Sn15SiO32 (Fmmm) by ML-r2SCAN => elastic stiffness C33 450 GPa
strontium nickel silicide (Sr2Ni3Si) (P63/mmc) by ML-r2SCAN => elastic stiffness C33 128 GPa
aluminum manganese carbide (AlMn2C) (P4/nmm) by ML-r2SCAN => elastic stiffness C33 248 GPa
Zn2SrGeSe4 (Ama2) by ML-r2SCAN => elastic stiffness C33 79 GPa
Hf-Ru-Ni compound Hf4RuNi (P4/mmm) by ML-r2SCAN => elastic stiffness C33 214 GPa
calcium gallium phosphide (CaGaP) (Pnma) by ML-r2SCAN => elastic stiffness C33 104 GPa
Ag4Y4Se4S3O (C2/m) by ML-r2SCAN => elastic stiffness C33 104 GPa
barium scandium aluminum sulfide (Ba2ScAlS5) (Cmc21) by ML-r2SCAN+rVV10 => elastic stiffness C33 71 GPa